Estimated by a model fitted to DFT

Formula & Symmetry & System & Theory & Remark & Result \\
\hline
4H-silicon carbide & - & vanadium-for-Si substitution neighboring a Ti-for-Si substitution & surrogate HSE06 & - & complex binding energy (Ti(Si)^× + vanadium(Si)^× -> (Ti(Si)–vanadium(Si))^×, positive if bound) 0.21 eV \\
monoclinic HfO2 & - & iodine atom occupying an oxygen site paired with niobium replacing a hafnium atom & surrogate HSE06 & shallow levels aren't counted & +1/0 level, VBM-referenced 3.97 eV \\
alpha-quartz SiO2 & P3221 & Ca-on-Si substitution as a nearest neighbour of an extra H atom between lattice sites & estimated HSE06 & - & binding energy of the +1 complex 2.03 eV \\
B4 zinc monoxide & - & Hf substituting for Zn neighboring vanadium in an interstitial position & ML-estimated HSE06 hybrid DFT & - & binding energy Eb (Hf(Zn)^{+2} + vanadium(i)^{+1} + 2 e⁻ -> (Hf(Zn)-vanadium(i))^{+1}, energy released on pairing) -0.39 eV \\